Estimated by a model fitted to DFT

a lanthanum monosulfide (100)/Ba5Ta4O15(0001) junction was studied in ML-predicted r2SCAN+rVV10 (remark: this method failed a lab check: work of separation), where its work of separation (WoS) equals 0.83 J/m2.

a TmNiSb(100)/InGaAs2(100) [zincblende (110)] junction was studied in ML-predicted r2SCAN+rVV10, where its work of separation (WoS) equals 1.52 J/m2.

Within ML-predicted r2SCAN+rVV10, an iron diarsenide (010)/rhombohedral gallium oxide (0001) junction is found to have a work of separation (WoS) of 0.51 J/m2.

Within ML-predicted r2SCAN+rVV10, a monoclinic molybdenum dioxide (100)/zinc hexafluorostannate (01-12) junction (remark: this method failed a lab check: work of separation) is found to have a work of separation (WoS) of 1.37 J/m2.